monoclinic K₃Cu₃As₆Se₈S₆ (Cc)
functional: ML-r²SCAN+rVV10
hole eff. mass: 3.4 m_0

P12O25 (Pmm2)
functional: ML-r2SCAN meta-GGA
hole eff. mass: 3.01 m_0

cubic Cs₂ReBr₆ (Fm-3m)
functional: ML-r²SCAN+rVV10
hole eff. mass: 2.51 m_0

monoclinic Cs₂K₄Ca₂O₅ (C2/m)
functional: ML-r2SCAN meta-GGA
hole eff. mass: 10.6 m_0

triclinic C₁₂H₁₇FO₃ (P-1)
functional: ML-r²SCAN+rVV10
hole eff. mass: 12.5 m_0

C8H16 (P21/c)
functional: ML-r2SCAN meta-GGA
hole eff. mass: 3.6 m_0

K2ZrTa3Cu4Cl7O5 (P-1)
functional: ML-r²SCAN+U
hole eff. mass: 3.3 m_0

rhombohedral RbCu₂SbBr₆ (R-3)
functional: ML-r²SCAN+rVV10
hole eff. mass: 11.8 m_0

orthorhombic Zr₂AtCl₅ (Amm2)
functional: ML-r²SCAN+rVV10, without spin-orbit coupling, averaged at 300 K
average hole effective mass: 0.306 m_0

cubic LiTl₂InF₆ (Fm-3m)
functional: ML-r2SCAN meta-GGA
hole eff. mass: 1.82 m_0

monoclinic Ba₂ZrNbV₃TeO₁₆ (P2₁/c)
functional: ML-r²SCAN+U
hole eff. mass: 8.5 m_0

NH4Ni(NH3)4PNH2S3·NH3 (P-1)
functional: ML-r²SCAN+rVV10
hole eff. mass: 14.5 m_0

Rb3NaTh2S6 (C2/m)
functional: ML-r²SCAN+rVV10
hole eff. mass: 3.3 m_0

CsAuCl6 (P-1)
functional: ML-r²SCAN+rVV10
hole eff. mass: 3.8 m_0

tetragonal La₂Co₂O₃Te₂ (I4/mmm)
functional: ML-r2SCAN meta-GGA
hole eff. mass: 1.02 m_0

Ca3CoB16H20N16 (I41/acd)
functional: ML-r²SCAN+rVV10
hole eff. mass: 11.5 m_0